At the ML-r2SCAN+rVV10 with HSE06 band edges level, the face-centered cubic silver(100)/cubic Cu3VS4(110) interface (remark: this method failed a lab check) shows an n-type Schottky barrier height of 0.9 eV.